Machine-learning estimates:

* LuMo6S8 (R-3): ML-DFT-r2SCAN atomization energy per atom 5.14 eV/atom
* C₁₁H₁₃Cl₂P₃OPt (P1̄): ML-r2SCAN+SOC valence-band spin-splitting coefficient α 0.0000 eV Å